Compound, Space group, Case, Method, Remark, Result
Tm2Ru2Ge(11-1) surface, "C2/c, monoclinic", -, "ML-BEEF-vdW, on RPBE's structures", -, adsorption energy ΔE_H calculated with the BEEF-vdW functional -0.8 eV
interface of KNbO3 with PbSn0.25Ti0.75O3 (substrate: BiSc0.75In0.25O3(001)), -, -, an ML model of a dielectric-dependent hybrid + SOC, this method failed a lab check, valence-band offset (KNbO3 minus PbSn0.25Ti0.75O3) -0.6 eV
Al2GeTe, "I-42d, tetragonal", substitutional C on the Al site (CAl), "an ML model of the study of a defect (r²SCAN, against HSE06's band edges, with one trapped carrier's self-interaction removed)", further charges may be stable, defect formation energy at mid-gap under the most favorable growth conditions 3.8 eV
Ga4Sn3O12, I-43d, Sb on Sn's site, ML-r²SCAN with HSE06 band edges, further charges may be stable, (0/−) thermodynamic transition level above the valence band edge 3.5 eV
cubic InAs (110)/trigonal ZrS2 (0001), -, -, ML-r²SCAN+rVV10 with HSE06 band edges, -, valence-band offset (InAs minus ZrS2) 1.3 eV
PbGaS3 homobilayer, -, -, ML-r²SCAN+rVV10, this method failed a lab check, work of separation 0.30 J m-2
a-Zn0.58In0.32Ge0.1O1.26, -, -, ML-r2SCAN, a learned potential made the glass, static dielectric constant 14
Cs2Ta3F9(51-2) surface, "C2/m, monoclinic", -, ML-r2SCAN, -, VBM depth below vacuum 3.6 eV
BaSiF6, F-43m, "(100) surface, from the bulk band edges", ML-HSE06, -, VBM depth below vacuum 10.7 eV
cubic YNi2 (111)/trigonal Sm2O2Se (01-11) stack, -, -, ML-r²SCAN+rVV10 with HSE06 band edges, this method failed a lab check; 4f levels left out, electron injection barrier 0.7 eV
"amorphous hafnium boron oxynitride (B/(Hf+B) = 0.21, N/(N+O) = 0.7)", -, -, ML-r²SCAN+rVV10, a learned potential made the glass, modulus of elasticity in tension 162 GPa
Ba3Cr3Re2IO18, "P1, triclinic", -, ML-r²SCAN+U, -, predicted band gap Eg 0.9 eV